Properties predicted by machine learning for possibly hypothetical materials (not first-principles results):

compound; symmetry; system; theory; vacuum work function [eV]
GdPdZn; Pnma; (100) surface; ML-DFT-r2SCAN; 2.8